Neural-network predictions

Formula; Space group; Method; Estimated band gap [eV]
Ga2SbOCl7; P21/m; ML-HSE06 hybrid DFT; 4.95